ScTiSn(PO₄)₃ [R3c]
functional: ML-r2SCAN+U
estimated rate of change of the minimum vertical gap with the natural logarithm of volume: -0.74 eV

monoclinic monocalcium gallate
functional: ML-r2SCAN meta-GGA
estimated rate of change of the minimum vertical gap with the natural logarithm of volume: -2.77 eV